Rough figures, taken from calculations and perturbed at random

* rhombohedral LaAlO3, Mg at an Al site: approximate HSE06 0/-1 thermodynamic level (from VBM) 0.27 eV